Machine-learning estimates, not calculations

As_P + V_P complex [+3] in zinc-blende GaP was studied in surrogate HSE06, where its migration barrier equals 2.41 eV.
Within ML-predicted HSE06, the +2 state of Pd in interstitial configuration in rhombohedral LaAlO3 is found to have a migration barrier of 2.24 eV.
Vanadium hopping between interstitial positions in monoclinic gallium oxide (Ga₂O₃) (space group C2/m) (β-phase, q = +4) was studied in estimated HSE06 hybrid DFT, where its migration barrier equals 0.96 eV.
Sr migration by the interstitial mechanism in GaSb (space group F-43m) (zinc-blende, charge +2) was studied in ML-predicted r2SCAN, where its rate-limiting migration barrier equals 1.4 eV.
Interstitial C atoms in charge state +2 in GeO2 (space group P42/mnm) (rutile) was studied in estimated r2SCAN, where its migration barrier equals 1.31 eV.
Interstitial vanadium diffusion in α-quartz SiO2 (+1 charge state) was studied in estimated DFT-r2SCAN, where its migration barrier equals 0.84 eV.
Within ML-predicted r2SCAN, the interstitial W atom carrying total charge +1 in In2O3 (space group Ia-3) (bixbyite) is found to have a long-range migration barrier of 1.57 eV.
Ge_int in charge state +1 in silicon was studied in ML-predicted r2SCAN, where its hopping barrier for long-range diffusion equals 0.7 eV.
Within ML-estimated HSE06, Pd migration by the interstitial mechanism in TiO2 (space group I41/amd) (anatase, charge 0) is found to have an activation energy for migration of 0.83 eV.
Substitutional Mn on the Hf sublattice diffusing with a Hf vacancy [-1] in polar orthorhombic HfO2 was studied in surrogate r2SCAN, where its diffusion barrier equals 2.85 eV.
Within ML-estimated r2SCAN, Fe on interstitial sites [+3] in GaN (wurtzite) is found to have a migration barrier of 1.48 eV.
K_Ca + V_Ca complex, q = -3 in CaF2 (fluorite-type) was studied in ML-r2SCAN, where its migration energy equals 2.36 eV.
Within estimated r2SCAN, Se migration by the vacancy mechanism in MgO (space group Fm-3m) (rock-salt, on O's site, paired with a vacancy of O, charge 0) is found to have a long-range migration barrier of 4.88 eV.
Within estimated r2SCAN, C atom at an interstitial site carrying total charge -2 in ZrSiO4 (zircon-type) is found to have a hopping barrier for long-range diffusion of 1.22 eV.
Within surrogate r2SCAN, Co_int in the +3 charge state in CdTe (space group F-43m) (zinc-blende) is found to have a rate-limiting migration barrier of 0.75 eV.
Interstitial Cd carrying total charge +2 in YOF (space group R-3m) (rhombohedral) was studied in surrogate r2SCAN, where its activation energy for migration equals 1.65 eV.